Machine-learning estimates, not calculations

## Ag(100) (Fm-3m) grown on BaAgP(10-10) (P6_3/mmc)
ML-r2SCAN+rVV10 results
remark: this method failed a lab check: work of separation
ideal work of separation (W_sep): 1.02 J m-2

## YCo5(10-10) (P6/mmm) grown on NbP(101) (I4_1md)
ML-r2SCAN+rVV10 results
ideal work of separation (W_sep): 3.9 J m-2

## Cu2SnTe3(010) (Imm2) grown on AlInAs2(100) (P-4m2) [zincblende (110)]
ML-r2SCAN+rVV10 results
remark: this method failed a lab check: work of separation
ideal work of separation (W_sep): 1.23 J m-2

## WN(0001) (P-6m2) grown on Pd(110) (Fm-3m)
ML-r2SCAN+rVV10 results
ideal work of separation (W_sep): 4.96 J m-2

## NbRu(110) (P4/mmm) grown on Pd(100) (Fm-3m)
ML-r2SCAN+rVV10 results
ideal work of separation (W_sep): 5.37 J m-2

## AlF3(11-20) (R-3c) grown on Sr2Nb2O7(010) (Cmc2_1)
ML-r2SCAN+rVV10 results
ideal work of separation (W_sep): 0.77 J m-2

## Gd2BiO2(001) (I4/mmm) grown on Pt(100) (Fm-3m)
ML-r2SCAN+rVV10 results
ideal work of separation (W_sep): 4.15 J m-2

## P63/mmc AuSn(10-11) on P4/mmm BaNb7O9(001)
ML-r2SCAN+rVV10 results
ideal work of separation (W_sep): 1.04 J m-2